Calculated results with some random noise added

Formula & Symmetry & Case & Functional & Remark & Result \\
\hline
monoclinic HfO2 & P21/c & complex of a single W atom replacing Hf and Zr occupying one Hf site at nearest-neighbour separation & approximate HSE06 & - & transition level above valence band (+1/0) 3.19 eV \\
HfZrO4 & Pc & Sr_Hf-W_Hf pair, an ordered alloy & approximate HSE06 & the host may rearrange around Sr_Hf–W_Hf(+3); the host may rearrange around Sr_Hf–W_Hf(+2) & transition level above valence band (+3/+2) 0.09 eV \\